BiPt2 in P6_3/mmc | ML-r²SCAN+rVV10 | imaginary dielectric function ε_2 (interband only) at 0.5 eV 66
Pt5ThCa4 in P4/mmm | ML-r²SCAN | imaginary dielectric function ε_2 (interband only) at 0.5 eV 30.6
Sn4In28Zn4Ca7Sr in R3m | ML-r²SCAN | imaginary dielectric function ε_2 (interband only) at 0.5 eV 150
VSb2 (vanadium diantimonide) in I4/mcm | ML-r²SCAN | imaginary dielectric function ε_2 (interband only) at 0.5 eV 39.9
Cu3NiZr2 in Cm | ML-r²SCAN | imaginary dielectric function ε_2 (interband only) at 0.5 eV 83
Rh3Ta in P6_3/mmc | ML-r²SCAN | imaginary dielectric function ε_2 (interband only) at 0.5 eV 33.3
MgPd2ZnAl2 in P-3m1 | ML-r²SCAN | imaginary dielectric function ε_2 (interband only) at 0.5 eV 40.4
BiAu5 in Cmmm | ML-r²SCAN | imaginary dielectric function ε_2 (interband only) at 0.5 eV 78
Ca4PdCu3 in Pmm2 | ML-r²SCAN | imaginary dielectric function ε_2 (interband only) at 0.5 eV 47
Ca2Pt2InSn3 in Cm | ML-r²SCAN | imaginary dielectric function ε_2 (interband only) at 0.5 eV 37.2
Ga2ZnCu5 in Pmm2 | ML-r²SCAN | imaginary dielectric function ε_2 (interband only) at 0.5 eV 51
Au4Cu3Pt in I4/mmm | ML-r²SCAN | imaginary dielectric function ε_2 (interband only) at 0.5 eV 54
AgZn2PtY in Imm2 | ML-r²SCAN | imaginary dielectric function ε_2 (interband only) at 0.5 eV 82
Nb5Hf4C2 in C2/m | ML-r²SCAN | imaginary dielectric function ε_2 (interband only) at 0.5 eV 88
MgGaAs in F-43m | ML-r²SCAN | imaginary dielectric function ε_2 (interband only) at 0.5 eV 11.6
Cu6TaHf2 in P6/mmm | ML-r²SCAN | imaginary dielectric function ε_2 (interband only) at 0.5 eV 44.8